Estimates for ideal, clean interfaces

* Im-3m Ir3Ge7(110) deposited on P63/mmc Cr2AlC(10-10): ML-r2SCAN+rVV10 interface separation energy 2.3 J/m^2
* Fm-3m La(111) deposited on P63mc GaN(0001)A: ML-r2SCAN+rVV10 (remark: this method failed a lab check: work of separation) interface separation energy 3.7 J/m^2
* Pm-3m Sc3InN(110) deposited on P-4m2 Ga2AsP(112) [zincblende (110)]: ML-r2SCAN+rVV10 (remark: this method failed a lab check: work of separation) interface separation energy 1.9 J/m^2
* P4/mmm CuAu(110) deposited on Pnma Pt2Ge3(201): ML-r2SCAN+rVV10 interface separation energy 2.4 J/m^2
* Fm-3m Co2MnGe(100) on Pmc21 InGaN2(100) [wurtzite (11-20)]: ML-r2SCAN+rVV10 (remark: this method failed a lab check: work of separation) interface separation energy 3.1 J/m^2
* Pm-3m MgAg(111) on P63/mmc Ho(0001): ML-r2SCAN+rVV10 interface separation energy 2.4 J/m^2
* Cmcm BaPd(010) deposited on P6/mmm ScB2(0001): ML-r2SCAN+rVV10 interface separation energy 2 J/m^2
* Pmmn TaNi3(001) deposited on P63/mmc Co(10-10): ML-r2SCAN+rVV10 interface separation energy 5.1 J/m^2
* P312 SrGeTeO6(0001) deposited on Fm-3m ZrO2(110): ML-r2SCAN+rVV10 interface separation energy 0.9 J/m^2
* P-6m2 WC(10-11) on Fm-3m Mg2Si(111): ML-r2SCAN+rVV10 (remark: this method failed a lab check: work of separation) interface separation energy 2.6 J/m^2
* Fm-3m BaF2(110) deposited on I41/amd HfSiO4(100): ML-r2SCAN+rVV10 interface separation energy 1.1 J/m^2
* P63/mmc Na3Sb(0001) deposited on Pnnm InS(010): ML-r2SCAN+rVV10 interface separation energy 0.6 J/m^2
* Pnma IrGe(001) deposited on I4/mcm Ni2B(211): ML-r2SCAN+rVV10 interface separation energy 3.5 J/m^2
* F-43m SiGe(110) deposited on P21/c Sr2B2O5(100): ML-r2SCAN+rVV10 interface separation energy 0.9 J/m^2
* Fd-3m LaRh2(111) deposited on Fm-3m NiSi2(110): ML-r2SCAN+rVV10 interface separation energy 2.8 J/m^2
* I4/mmm Y2BiO2(001) deposited on I-42d CuBSe2(101): ML-r2SCAN+rVV10 (remark: this method failed a lab check: work of separation) interface separation energy 1.9 J/m^2
* Fdd2 Y3Ge5(011) deposited on I4/mmm Ba2HfS4(001): ML-r2SCAN+rVV10 (remark: this method failed a lab check: work of separation) interface separation energy 0.9 J/m^2
* P63/mmc PdTe(0001) deposited on Pm-3m TbHg(110): ML-r2SCAN+rVV10 interface separation energy 2.4 J/m^2
* CuPd(110)/MoSi2(001) (molybdenum disilicide type) stack: ML-r2SCAN+rVV10 (remark: this method has passed no lab check, and failed one on pairs that react) work of interfacial separation per unit area 4 J/m^2
* Fm-3m Mg2Sn(110) on Fd-3m Ge(110): ML-r2SCAN+rVV10 interface separation energy 1.4 J/m^2
* Pnma NiSi(001) deposited on I4/mcm Ir3Si(101): ML-r2SCAN+rVV10 interface separation energy 4.3 J/m^2
* Cmcm CrB(010) on I41/amd Mo2N(001): ML-r2SCAN+rVV10 interface separation energy 5.9 J/m^2
* C2/c ZrMo2O8(001) deposited on Fd-3m Ge(110): ML-r2SCAN+rVV10 interface separation energy 0.9 J/m^2
* P6/mmm TiB2(10-11) deposited on P63/mmc SrCuAs(0001): ML-r2SCAN+rVV10 (remark: this method failed a lab check: work of separation) interface separation energy 1.1 J/m^2